Machine-learning estimates, not calculations

| formula | functional | remark | work of separation [J m-2] |
|---|---|---|---|
| Cmmm BiTi8O7(010) deposited on Ibam SiSe2(010) | ML-predicted r²SCAN+rVV10 | this method failed a lab check: work of separation | 0.46 |
| K(110) on a C(001) (diamond structure) substrate | ML-predicted r²SCAN+rVV10 | this method failed its lab check | 1 |
| Au(001) on a MoO3(100) (molybdite structure) substrate | ML-predicted r²SCAN+rVV10 | this method failed a lab check: a work of adhesion's change between two substrates | 0.5 |
| Rh(111) on WO3(−101) (monoclinic tungsten trioxide structure) | ML-predicted r²SCAN+rVV10 | this method failed a lab check: a work of adhesion's change between two substrates | 0.78 |
| F-43m AlAs(110) deposited on P2_1/m Bi2In4S9(100) | ML-predicted r²SCAN+rVV10 | - | 0.8 |
| R-3m CuAlO2(01-12) deposited on F-43m YNiSb(100) | ML-predicted r²SCAN+rVV10 | - | 1.07 |
| P6_3/m Si3N4(11-20) deposited on P4_2/mnm MgF2(110) | ML-predicted r²SCAN+rVV10 | - | 1.57 |
| Fm-3m Ba2MgWO6(100) deposited on Cmme Pb2OClF(010) | ML-predicted r²SCAN+rVV10 | - | 0.53 |
| Pm-3m TmMg(110) deposited on Pbcn W2C(010) | ML-predicted r²SCAN+rVV10 | - | 3.93 |
| Im-3m Nb(110) deposited on Fm-3m DyH2(110) | ML-predicted r²SCAN+rVV10 | - | 2.18 |
| F-43m CuI(110) deposited on F-43m TaRuSb(110) | ML-predicted r²SCAN+rVV10 | - | 1.55 |
| Pnma YScO3(100) deposited on R-3m CuInO2(11-20) | ML-predicted r²SCAN+rVV10 | - | 1.49 |